formula & symmetry & method & εs \\
\hline
TlInTe2 & I4/mcm & ML-r2SCAN+rVV10 & 31 \\
As1 Li3 Na1 Ni4 O16 V3 & P-1 & ML-r2SCAN+U and HSE06 & 10 \\
Al3 In3 Sb8 Y2 & P-43m & ML-HSEsol & 15 \\
Cu1 Mn1 O6 Rh1 & P-31c & ML-r2SCANh & 28 \\